# Surrogate-model predictions for materials that may not exist (not simulated directly)

Compound; Space group; Method; States at the Fermi level [per eV per atom]
indium yttrium germanide InYGe; P4/nmm; ML-r²SCAN; 0.42